formula & space group & method & vibrational free energy at 200 K [meV per atom] \\
\hline
CsY2Cu3Se5 & P63/mmc & ML-DFT (r2SCAN) & -8 \\
YTiNbO6 & P-31c & ML-DFT (r2SCAN) & 59 \\